Estimated by a model fitted to DFT

Within surrogate r2SCAN+rVV10, BP(110) (F-43m)/Cu₂MgSiS₄(010) (Pmn2₁) is found to have an ideal work of separation (W_sep) of 0.62 J/m2.